Estimates, from a fitted model

For each compound: ML-estimated average atomic volume [Å³ per atom]; ML-estimated Young's modulus E [GPa]; ML-estimated bulk modulus [GPa]; ML-estimated shear modulus [GPa]; ML-estimated indentation hardness [GPa]
CsBa2Ni2Br9: 31.7 22.2 18 8 0.95
BaCd2Se5 (space group P2_12_12): 28.4 40.2 35 15 1.59
SrH2Br2O7: 13.74 43.6 32 17 1.88
Tm5Rh0.15Sb2.85: 26.4 97 72 38 3.35
RbTaH2Re2O9: 12.85 107 79 42 6.5
Ba2CuGe2O6Br2: 19.00 61 52 23 4.14
CdCuH4: 10.01 50.0 35 19 2.13
MgInRh2: 15.53 181 150 71 4.62
Rb3Li3PdBr8: 29.7 18.5 15 7.1 0.71
CsLa2HI8: 42.3 16.5 13 6.4 0.73
HSnClO: 17.74 26.1 21 10 1.15
H5Pd0.7Pt0.3C4SO3N3: 12.01 19.7 14 7.8 1.69
Ca6In10S21 (space group C2/m): 23.4 62 55 24 2.08
SrTi2Mn2O7: 11.50 203 160 80 8.3
Pd(IrF6)2: 13.97 31.2 22 12 2.78
LuNi4Mg: 14.01 167 140 62 6.3
CaSc2Ag2P4O15: 12.85 108 90 42 6.2
Ca9Mn4As9 (space group Pbam): 24.1 80 49 33 3.81
Y2Hg4Bi12Rh3: 26.9 47.3 55 17 1.70
BrMoO: 19.27 64 36 26 4.35
Er2Ta3Si4: 17.41 233 150 90 10.8
La11Y12Ge16: 26.9 97 66 38 3.67
Dy2CO5: 12.09 149 130 59 6.3
Ho5Sn2Sb2: 27.1 93 66 36 3.16
Rb2IrBr6: 31.5 15.7 14 6.1 0.82
KSi1.8Sn0.2P3 (space group C2/c): 23.0 59 42 24 4.95
MnAs7CdPO7: 18.77 55 50 22 3.80
Li3VS3O (space group Cmc2_1): 17.73 35.9 30 14 2.08
GeH6I3N3O (space group P21/c): 17.73 15.6 13 6.2 0.98
ErHfCo: 20.2 81 90 30 4.25
K3H4PbClO2: 18.29 24.0 18 9 1.18
TlSbC4S4N4: 20.2 17.5 12 7.1 1.14